monoclinic Ac₅Te₆ (P2, no. 3) was studied in ML-r2SCAN+rVV10, where its bulk modulus K equals 47.2 GPa. Within ML-r2SCAN+rVV10, tetragonal Ac₄Ni₂CaTe₈ (I4̄, no. 82) is found to have a bulk modulus K of 50.4 GPa. Within ML-r²SCAN, rhombohedral SrAg₂InSn (R3̄m, no. 166) is found to have a bulk modulus K of 51.4 GPa. Within ML-r2SCAN+rVV10, orthorhombic K₂Zr₃Tl₂Se₈S₃ (Pbcm, no. 57) is found to have a bulk modulus K of 32.4 GPa. Within ML-r²SCAN, orthorhombic LaZr₂Cu (Cmcm, no. 63) is found to have a bulk modulus K of 65 GPa. HfTi6Mo2 (C2/m) was studied in ML-r²SCAN, where its bulk modulus K equals 130 GPa. orthorhombic InBi₃ (Pmmn, no. 59) was studied in ML-r2SCAN+rVV10, where its bulk modulus K equals 40.8 GPa. tetragonal CrPd₉V₂ (P4/mmm, no. 123) was studied in ML-r²SCAN, where its bulk modulus K equals 178 GPa. Within ML-r2SCAN+U, trigonal Mn₄Nb₂O₉ (P3̄c1, no. 165) is found to have a bulk modulus K of 154 GPa. orthorhombic Sc₅Cu₄S (Pmm2, no. 25) was studied in ML-r²SCAN, where its bulk modulus K equals 90 GPa. trigonal Mn₂Ga₃ (P3̄m1, no. 164) was studied in ML-r²SCAN, where its bulk modulus K equals 80 GPa. C5H5CuN6O (P21/c) was studied in ML-r2SCAN+rVV10, where its bulk modulus K equals 22.8 GPa.